Pt2MnAg2 in P4/mbm | ML-r2SCAN meta-GGA | ħω_p: 4.7 eV